compound  symmetry  system  functional  remark  result
ordered Ba$_{0.5}$Sr$_{1.5}$DyNbO$_{6}$(201) slab  P4$_{2}$/mcm, #132  -  ML-r²SCAN  -  surface energy 1.25 J/m²
BaTm2O4  Cmcm  Cl on O's site  an ML model of the study of a defect (r2SCAN, against HSE06's band edges)  further charges may be stable  defect's formation energy in mid-gap, under the growth that favours it 0.49 eV
antifluorite Na$_{2}$O(110)/fluorite CaF$_{2}$(110) stack  -  -  ML-r2SCAN+rVV10 with HSE06 band edges  -  valence offset (film less substrate) 3.79 eV
Ag4S3  R-3m  (0001) surface  ML-r²SCAN  -  work function 5.41 eV
CoAlS$_{3}$  Pnma, #62  -  ML-r2SCAN+rVV10  -  formation energy -0.84 eV per atom
glassy GaGeSiTeS (atomic ratio Ga:Ge:Si:Te:S = 15:7:14:25:39)  -  -  ML-r2SCAN+D3  a learned potential made the glass  formation energy -0.40 eV/atom
Pd(100)/monolayer MoTe$_{2}$ junction  -  -  ML-r2SCAN+rVV10  -  unrelaxed work of separation 1.71 J/m²
Li$_{2}$TbCeGe$_{3}$(110) slab  Cmcm, #63  -  ML-r²SCAN  -  surface energy 1.03 J/m²
CaAg/InP(001) interface  -  -  ML-r2SCAN with HSE06 band edges  this method failed a lab check  electron barrier -0.07 eV
MgBO$_{2}$F  Pbca, #61  -  ML-r²SCAN  -  hole mass 7.4 m_e
In$_{0.1875}$Al$_{0.125}$Ga$_{0.6875}$As/ZnSe$_{1-x}$Te$_{x}$ (x = 0.1875) on a (001) InP substrate  -  -  ML-HSE06 with spin–orbit coupling  this method failed a lab check  hole barrier from the first layer into the second 0.56 eV
ordered BeSn$_{0.5}$Si$_{0.5}$As$_{2}$  I$\bar{4}$, #82  Ni atom occupying a Sn lattice site  an ML model of the study of a defect (r2SCAN, against HSE06's band edges)  further charges may be stable  defect's formation energy in mid-gap, under the growth that favours it 1.60 eV
orthorhombic GeS(100) contacted by C49 ZrSi$_{2}$(021)  -  -  ML-r2SCAN+rVV10 with HSE06 band edges  this method failed a lab check  electron barrier 0.97 eV
Ca$_{2}$P$_{2}$Se$_{6}$  I$\bar{4}$, #82  -  ML-r2SCAN+rVV10  -  hole mass 1.59 m_e
SrPdZn$_{2}$Al  Imm2, #44  -  ML-r²SCAN  -  estimated band gap 0.00 eV
BiSbAsTe$_{3}$SI  Pm, #6  -  ML-HSE  -  estimated band gap 0.93 eV
CsLi$_{2}$(OH)$_{3}$  Cmcm, #63  -  ML-HSE  -  electronic permittivity 2.47
Hf(0001)/monolayer GaS junction  -  -  ML-r2SCAN+rVV10 with HSE06 band edges  this method failed a lab check  electron barrier 1.67 eV
zinc  Fm$\bar{3}$m, #225  isolated Rh solute atom  ML-r²SCAN  -  heat of solution from its element -1.14 eV
Na$_{2}$SnSeS$_{2}$(100) slab  Cmc2$_{1}$, #36  -  ML-r2SCAN+rVV10  -  ionization energy 5.38 eV
Zr4CuGe  I422  (100) surface  ML-r²SCAN  -  surface energy 1.91 J/m²
NbSe$_{3}$I(110) slab  C2/c, #15  -  ML-r2SCAN+rVV10  -  surface energy 0.18 J/m²
(100) tetragonal Hg$_4$ZnBeMg$_4$Se$_{10}$ surface  I$\bar{4}$  -  ML-r2SCAN+rVV10  -  surface energy 0.53 J/m²
amorphous Hf38Si33Al29 oxynitride with 41% N  -  -  ML-r2SCAN with HSE06's shift  a learned potential made the glass; this method failed a lab check  estimated Tauc gap 4.07 eV